According to ML-r2SCAN+rVV10, Se<sub>0.53</sub>Ge<sub>0.28</sub>Al<sub>0.19</sub> glass (remark: a learned potential made the glass) has an energy of formation from the elements of -0.47 eV/atom.